Rough figures, taken from calculations and perturbed at random

compound  system  method  remark  transition level below conduction band (+1/0) [eV]
Hf0.5Zr0.5O2 in hafnia's polar orthorhombic form, with Hf and Zr in alternate (001) planes  C on O's site next to N on O's site  approximate HSE06  a level of C_O–N_O may be missing  1.74